crystal & theory & remark & electron barrier [eV] \\
\hline
Mg(10-11) [P6_3/mmc]/CaSO4(010) [Cmcm] Schottky contact & ML-r2SCAN+rVV10 with HSE06 band edges & this method failed a lab check & 2.47 \\
Fe(110) [Im-3m]/BaZrN2(001) [P4/nmm] Schottky contact & ML-r2SCAN+rVV10 with HSE06 band edges & this method failed a lab check & 0.83 \\
Co(0001) [P6_3/mmc]/La2O2S(0001) [P-3m1] Schottky contact & ML-r2SCAN+rVV10 with HSE06 band edges & this method failed a lab check & 1.33 \\
Pm-3m AuZn(100) on P42/mnm MgF2(110) & ML-r2SCAN+rVV10 with HSE06 band edges & this method failed a lab check & 2.43 \\
Pm-3n Mo3Si(111) on I4/mmm Ba2SnO4(001) & ML-r2SCAN+rVV10 with HSE06 band edges & this method failed a lab check & 0.52 \\
HfH2(101) [I4/mmm]/MgF2(101) [P4_2/mnm] Schottky contact & ML-r2SCAN+rVV10 with HSE06 band edges & this method failed a lab check & 2.54 \\
WN(0001) [P-6m2]/SrTa4O11(10-12) [P6_322] Schottky contact & ML-r2SCAN+rVV10 with HSE06 band edges & this method failed a lab check & 1.16 \\
TaO2(100) [P4_2/mnm]/CaMg2Sb2(0001) [P-3m1] Schottky contact & ML-r2SCAN+rVV10 with HSE06 band edges & this method failed a lab check & 0.97 \\
Cr3C2(100) [Pnma]/Ca2Si(100) [Pnma] Schottky contact & ML-r2SCAN+rVV10 with HSE06 band edges & this method failed a lab check & 0.24 \\
AlTi4N3(0001) [P6_3/mmc]/K3Sb(0001) [P6_3/mmc] Schottky contact & ML-r2SCAN+rVV10 with HSE06 band edges & this method failed a lab check & 0.03 \\
C2/c Pd5B2(100) on P-62m SrAs(10-10) & ML-r2SCAN+rVV10 with HSE06 band edges & this method failed a lab check & 0.11 \\
TiN(100) [Fm-3m]/OsAl2(001) [I4/mmm] Schottky contact & ML-r2SCAN+rVV10 with HSE06 band edges & this method failed a lab check & 0.40 \\
WN(10-12) [P-6m2]/Sr3In2O6(001) [I4/mmm] Schottky contact & ML-r2SCAN+rVV10 with HSE06 band edges & this method failed a lab check & -0.22 \\
Bi2Ir2O7(110) [Fd-3m]/PbSe(110) [Fm-3m] Schottky contact & ML-r2SCAN+rVV10 with HSE06 band edges & this method failed a lab check & -0.01 \\
RuAl(100) [Pm-3m]/InGaSb2(100) [P-4m2] [zincblende (110)] Schottky contact & ML-r2SCAN+rVV10 with HSE06 band edges & this method failed a lab check & -0.03 \\
Fm-3m VH2(111) on P-3m1 HfS2(0001) & ML-r2SCAN+rVV10 with HSE06 band edges & this method failed a lab check & 0.23 \\
NiAl(111) [Pm-3m]/GeTe(110) [Fm-3m] Schottky contact & ML-r2SCAN+rVV10 with HSE06 band edges & this method failed a lab check & 0.33 \\
Ag(111) [Fm-3m]/CaGe2O5(10-1) [P-1] Schottky contact & ML-r2SCAN+rVV10 with HSE06 band edges & this method failed a lab check & 1.66 \\
La2BiO2(103) [I4/mmm]/BaSe3(001) [P-42_1m] Schottky contact & ML-r2SCAN+rVV10 with HSE06 band edges & this method failed a lab check & 0.51 \\
TiN(100) [Fm-3m]/Cu2ZnGeTe4(001) [I-4] Schottky contact & ML-r2SCAN+rVV10 with HSE06 band edges & this method failed a lab check & 0.05 \\
Mn2Au(001) [I4/mmm]/MgMoO4(110) [C2/m] Schottky contact & ML-r2SCAN+rVV10 with HSE06 band edges & this method failed a lab check & 0.81 \\
Mo3B2(100) [P4/mbm]/C(111) [Fd-3m] Schottky contact & ML-r2SCAN+rVV10 with HSE06 band edges & this method failed a lab check & 4.22 \\
Fm-3m Ni(100) on P-4m2 InGaP2(100) [zincblende (110)] & ML-r2SCAN+rVV10 with HSE06 band edges & this method failed a lab check & 0.78 \\
P63/mmc VP(10-10) on P3121 Te(10-10) & ML-r2SCAN+rVV10 with HSE06 band edges & this method failed a lab check & 0.36 \\